Estimates for ideal, clean interfaces

With ML-predicted r2SCAN+rVV10, we obtain for Mg(0001) (P6_3/mmc) on La2SiO5(010) (P2_1/c) (remark: this method failed a lab check: work of separation) a W_sep of 0.85 J m-2.
With ML-predicted r2SCAN+rVV10, we obtain for Al3Sc(111) on RuSi(110) (caesium chloride structure) (remark: this method has passed no lab check, and failed one on pairs that react) a W_sep of 2.98 J m-2.
Calculations on Sc5Ge3(10-10) (P6_3/mcm) on Zr5Al3C(10-11) (P6_3/mcm) with ML-predicted r2SCAN+rVV10 yield a W_sep of 2.93 J m-2.
Calculations on TaS2(0001) (P6_3/mmc) on TlBr(100) (Pm-3m) with ML-predicted r2SCAN+rVV10 (remark: this method failed a lab check: work of separation) yield a W_sep of 0.3 J m-2.
Calculations on NdAlO3(10-14) (R-3c) on GaO2H(100) (Pnma) with ML-predicted r2SCAN+rVV10 yield a W_sep of 1.6 J m-2.
With ML-predicted r2SCAN+rVV10, we obtain for Fe(100) (Im-3m) on Ge4As2Te7(0001) (R-3m) (remark: this method failed a lab check: work of separation) a W_sep of 2.04 J m-2.
With ML-predicted r2SCAN+rVV10, we obtain for BaPd(010) (Cmcm) on Th3N4(0001) (R-3m) (remark: this method failed a lab check: work of separation) a W_sep of 0.73 J m-2.
Calculations on TbMg(111) (Pm-3m) on Nb3Si2(110) (P4/mbm) with ML-predicted r2SCAN+rVV10 yield a W_sep of 2.98 J m-2.
Calculations on ZrTe2(0001) (P-3m1) on NaBr(100) (Fm-3m) with ML-predicted r2SCAN+rVV10 (remark: this method failed a lab check: work of separation) yield a W_sep of 0.18 J m-2.
With ML-predicted r2SCAN+rVV10, we obtain for CuS(0001) (P6_3/mmc) on ZnS(111)A (F-43m) (remark: this method failed a lab check: work of separation) a W_sep of 0.98 J m-2.
With ML-predicted r2SCAN+rVV10, we obtain for HfC(100) (Fm-3m) on Bi(0001) (R-3m) a W_sep of 0.66 J m-2.
With ML-predicted r2SCAN+rVV10, we obtain for the interface between Re(0001) and Sn-terminated SrSnO3(010) (remark: this method failed a lab check: a work of adhesion's change between two substrates) a W_sep of 2.36 J m-2.
Calculations on InP(100) (F-43m) on NiO(100) (Fm-3m) with ML-predicted r2SCAN+rVV10 yield a W_sep of 1.06 J m-2.
With ML-predicted r2SCAN+rVV10, we obtain for P63/mmc Nb2AlC(10-10) on P63/mcm Ti5Si3(10-11) a W_sep of 3.13 J m-2.
With ML-predicted r2SCAN+rVV10, we obtain for the interface between TiAl(101) and NaTaO3(120) (remark: this method failed a lab check: a work of adhesion's change between two substrates) a W_sep of 1.63 J m-2.
Calculations on VB(010) (Cmcm) on CoCr2O4(100) (Fd-3m) with ML-predicted r2SCAN+rVV10 (remark: this method failed a lab check: work of separation) yield a W_sep of 4.02 J m-2.